To the reader: each result here is what a machine-learned model estimates the named functional would give, not a calculation or measurement. Some random noise has been added.

Surrogate r2SCAN | the Sr(001)/ZrC(001) (rock salt structure) boundary decorated with Zr impurities at 1.2e15 cm⁻² (remark: not checked against measurements) | work of separation | 1.39 J/m2
The surrogate r2SCAN result for the relaxed work of separation (impurity left on the energetically preferred surface) of W(110)/SiO2(111) (α-cristobalite structure) with 10.5 atoms/nm² of C between film and substrate (remark: not checked against measurements) is 0.8 J/m2.
Property: relaxed interfacial work of separation; system: Pd(001) deposited over 3.2 atoms of Cl per square nanometre on W-ended CuAl2-type W2B(001) (remark: this method has passed no lab check, and failed one on pairs that react); surrogate r2SCAN+rVV10 value: 3.2 J/m2.
The surrogate r2SCAN functional places the film-substrate work of separation (including relaxation, with the impurity remaining on the surface where it is more stable) for the Ta(110)/FeB-type TiB(101) boundary decorated with C at 2.9 atoms per nm² (remark: not checked against measurements) at 4.7 J/m2.
We consider Au(001) deposited over a sheet density of 7.1e14 Si atoms per cm² on IrO2(100) (rutile structure) (remark: this method has passed no lab check, and failed one on pairs that react), for which the surrogate r2SCAN+rVV10 relaxed work of separation (cost per unit area of detaching the film, with the impurity on the more favourable face) is about 1.0 J/m2.
Note that the surrogate r2SCAN+rVV10 relaxed separation work (lower of the values for leaving the impurity on the film or on the substrate) for Rh(001) bonded to HfO2(001) (tetragonal zirconia structure) with Mn at 4.7 atoms per nm² in between (remark: this method failed a lab check: a work of adhesion's change between two substrates) is 2.1 J/m2.
The surrogate r2SCAN work of separation after relaxation for the Ag(111)/Ru-ended caesium chloride-type RuSi(111) stack with H at 0.50 monolayer coverage between the layers (remark: not checked against measurements) is 1.93 J/m2.
At the surrogate r2SCAN+rVV10 level, the relaxed work of separation (impurity left on the energetically preferred surface) for TiAl(101) on Hf-ended SrHfO3(010) (orthorhombic perovskite structure) with 1.0e15 C atoms per square centimetre where the two meet (remark: this method failed a lab check: a work of adhesion's change between two substrates) is 1.2 J/m².
For Os(0001) on Ni2Si(210) (Co2Si structure) with 2/3 ML of H trapped beneath the film (remark: this method has passed no lab check, and failed one on pairs that react), the relaxed adhesion energy (work per area to split the interface, minimized over which surface keeps the impurity) expected from surrogate r2SCAN+rVV10 is 2.8 J/m².
The relaxed work of adhesion for an interface holding F at 0.42 monolayer coverage between CuAu(101) and lithiophosphate-type Li3PO4(110) (remark: this method failed a lab check: a work of adhesion's change between two substrates), according to surrogate r2SCAN+rVV10, is 0.6 J/m².
System: Al3Sc(111) deposited over 4.3e14 atoms/cm² of H on B-ended VB2(0001) (aluminium diboride structure) (remark: this method has passed no lab check, and failed one on pairs that react); functional: surrogate r2SCAN+rVV10; relaxed adhesion energy (work per area to split the interface, minimized over which surface keeps the impurity): 2.6 J/m².
Here the relaxed film-substrate work of separation for the interface between In(101) and ZrC(001) (rock salt structure) containing Cl at 1.25 monolayer coverage (remark: not checked against measurements) is given by surrogate r2SCAN as about 0.6 J/m².
